Neural-network predictions for real and hypothetical materials (not calculations)

an ML model of a dielectric-dependent hybrid + spin-orbit coupling run on β-In₀.₂₅Al₀.₇₅GaO₃/β-In₀.₅Al₁.₅O₃, coherently strained to (010)-oriented β-Al₀.₂₅In₀.₂₅Ga₁.₅O₃ (remark: this method failed a lab check) finished: CBM of β-Al₁.₅In₀.₅O₃ relative to β-Al₀.₇₅In₀.₂₅GaO₃ = 0.31 eV
an ML model of a dielectric-dependent hybrid + spin-orbit coupling run on PbHfO₃/Pb₀.₅Ba₀.₅SnO₃, coherently strained to (001)-oriented NdGaO₃ (remark: this method failed a lab check) finished: CBM of Ba₀.₅Pb₀.₅SnO₃ relative to PbHfO₃ = -0.78 eV
an ML model of a dielectric-dependent hybrid + spin-orbit coupling run on KNbO₃/AgSbO₃, coherently strained to (001)-oriented PrGaO₃ (remark: this method failed a lab check) finished: CBM of AgSbO₃ relative to KNbO₃ = -1.34 eV
an ML model of a dielectric-dependent hybrid + spin-orbit coupling run on KSb₀.₂₅Ta₀.₇₅O₃/SrSnO₃, coherently strained to (001)-oriented PbZr₀.₂₅Hf₀.₇₅O₃ (remark: this method failed a lab check) finished: CBM of SrSnO₃ relative to KTa₀.₇₅Sb₀.₂₅O₃ = -0.15 eV
an ML model of a dielectric-dependent hybrid + spin-orbit coupling run on NaSbO₃/KTaO₃, coherently strained to (001)-oriented Ba₀.₅Sr₀.₅TiO₃ (remark: this method failed a lab check) finished: CBM of KTaO₃ relative to NaSbO₃ = 1.25 eV
an ML model of a dielectric-dependent hybrid + spin-orbit coupling run on KNb₀.₅Ta₀.₅O₃/PbSn₀.₅Hf₀.₅O₃, coherently strained to (001)-oriented SrGeO₃ (remark: this method failed a lab check) finished: CBM of PbHf₀.₅Sn₀.₅O₃ relative to KTa₀.₅Nb₀.₅O₃ = 0.65 eV
an ML model of a dielectric-dependent hybrid + spin-orbit coupling run on β-Ga₁.₅Al₀.₅O₃/β-In₀.₂₅Al₀.₇₅GaO₃, coherently strained to (−201)-oriented β-Al₀.₂₅Ga₁.₇₅O₃ (remark: this method failed a lab check) finished: CBM of β-Al₀.₇₅In₀.₂₅GaO₃ relative to β-Al₀.₅Ga₁.₅O₃ = 0.17 eV
an ML model of a dielectric-dependent hybrid + spin-orbit coupling run on β-Al0.75In0.25GaO3/β-AlGaO3 on β-Al0.5Ga1.5O3(−201) (remark: this method failed a lab check) finished: CBM of β-AlGaO₃ relative to β-Al₀.₇₅In₀.₂₅GaO₃ = 0.34 eV
an ML model of a dielectric-dependent hybrid + spin-orbit coupling run on Sr₀.₅Ba₀.₅TiO₃/BaTi₀.₇₅Hf₀.₂₅O₃, coherently strained to (001)-oriented LaScO₃ (remark: this method failed a lab check) finished: CBM of BaHf₀.₂₅Ti₀.₇₅O₃ relative to Ba₀.₅Sr₀.₅TiO₃ = -0.05 eV
an ML model of a dielectric-dependent hybrid + spin-orbit coupling run on Ba₀.₅Ca₀.₅Hf₀.₂₅Sn₀.₇₅O₃/SrTi₀.₇₅Zr₀.₂₅O₃, coherently strained to (001)-oriented PbSnO₃ (remark: this method failed a lab check) finished: CBM of SrZr₀.₂₅Ti₀.₇₅O₃ relative to Ba₀.₅Ca₀.₅Hf₀.₂₅Sn₀.₇₅O₃ = -0.70 eV
an ML model of a dielectric-dependent hybrid + spin-orbit coupling run on β-Al1.5In0.5O3/β-Ga2O3 on β-Al0.25In0.25Ga1.5O3(−201) (remark: this method failed a lab check) finished: CBM of β-Ga₂O₃ relative to β-Al₁.₅In₀.₅O₃ = -1.05 eV
an ML model of a dielectric-dependent hybrid + spin-orbit coupling run on CaSnO₃/LaScO₃, coherently strained to (001)-oriented CaSnO₃ (remark: this method failed a lab check) finished: CBM of LaScO₃ relative to CaSnO₃ = 2.10 eV